At the ML-RPBE level, PaNi4Cu(211) surface (F-43m) shows an adsorption energy of O by RPBE of -1.42 eV.

According to ML-HSE06+SOC, the Mg0.375Zn0.625S/GaP0.4375As0.5625 heterojunction, pseudomorphic on InP(001) (remark: this method failed a lab check) has a hole barrier from the first layer into the second of -1.55 eV.

According to ML-r²SCAN with hybrid band edges, an a-Ca2La2O5/1L-MoTe2 gate stack (remark: a learned potential made the glass; this method failed a lab check) has an electron barrier of 2.99 eV.

At the ML-r2SCAN level, HgAl2S4 (Pc) shows an electronic permittivity by r2SCAN of 5.20.

According to ML-r2SCAN, Mg and Ca on each other's sites in Ca4MgO5 (I4/m) (charge: 0) has an energy to exchange two nearby atoms of 0.05 eV.

At the ML-r2SCAN level, neutral Vac_Y in Sr3YTi2O9 (P-3m1) (Y-rich) shows a defect formation energy of 11.37 eV.

According to ML-r²SCAN+rVV10, a film of tetragonal Sr4P2O (110) on trigonal silica (10-11), coincidence cell 2 (remark: this method failed a lab check) has a work of separation of 2.22 J/m².

At the ML-r²SCAN+rVV10 level, Sb–Se–S glass (35 at.% Sb, 30 at.% Se and 35 at.% S) (remark: a learned potential made the glass) shows a formation energy of -0.16 eV/atom.